LiMg2AlTeSe3 (11-22) surface (#164), from the bulk band edges | ML-HSE06 | electron affinity 3.2 eV
LiBa4Sb3O12 (3 1 0) surface (#229), from the bulk band edges | ML-r²SCAN | electron affinity 3.0 eV
CaZnCl4 (0 1 0) surface (#36), from the bulk band edges | ML-r²SCAN | electron affinity 2.8 eV
Na3VOS3 (0 1 0) surface (#36), from the bulk band edges | ML-r²SCAN | electron affinity 3.4 eV
C13H14N2O (1 0 1) surface (#2), from the bulk band edges | ML-r²SCAN | electron affinity 2.6 eV
ZrGeO4 (1 0 -1) surface (#13), from the bulk band edges | ML-HSE06 | electron affinity 3.0 eV
K3FeO3 (1 1 0) surface (#12), from the bulk band edges | ML-HSE06 | electron affinity -0.2 eV
Mn2(SO4)3 (10-10) surface (#148), from the bulk band edges | ML-r2SCAN+U | electron affinity 7.3 eV
CuCoS2 (01-12) surface (#166), from the bulk band edges | ML-HSE06 | electron affinity 4.6 eV
SrHg3Se4 (1 0 3) surface (#121), from the bulk band edges | ML-r2SCAN+rVV10 | electron affinity 4.9 eV
Gd2ZrO5 (0 0 1) surface (#63), from the bulk band edges | ML-r²SCAN | electron affinity 0.2 eV
MnFeS2 (0 0 1) surface (#115), from the bulk band edges | ML-r2SCAN+rVV10 | electron affinity 4.5 eV
Mg2TeO (10-10) surface (#156), from the bulk band edges | ML-HSE06 | electron affinity 3.4 eV
Sr2Sn2Bi2Se7 (10-11) surface (#166), from the bulk band edges | ML-r2SCAN+rVV10 | electron affinity 3.9 eV
BaCu2SnSeS3 (0 1 0) surface (#1), from the bulk band edges | ML-HSE06 | electron affinity 3.0 eV
CsAuS (0 1 0) surface (#63), from the bulk band edges | ML-r²SCAN | electron affinity 1.6 eV
Ca2FeScO5 (Pnma), (100) surface, from the bulk band edges | ML-r2SCAN+U | electron affinity 3.0 eV
Gd2Si2O7 (0 0 1) surface (#2), from the bulk band edges | ML-r²SCAN | electron affinity 2.5 eV
AgCdAsS4 (1 0 -1) surface (#7), from the bulk band edges | ML-r²SCAN | electron affinity 4.6 eV
Sr2Sc4SbRhO12 (0 0 1) surface (#4), from the bulk band edges | ML-HSE06 | electron affinity 1.4 eV
CuCoPO4 (P-1), (1-10) surface, from the bulk band edges | ML-r2SCAN+U | electron affinity 4.4 eV
Ba5GeO4Br6 (C2/c), (110) surface, from the bulk band edges | ML-r2SCAN+rVV10 | electron affinity 1.6 eV
In8SbAs7 (F-43m), (110) surface, from the bulk band edges | ML-r²SCAN | electron affinity 4.9 eV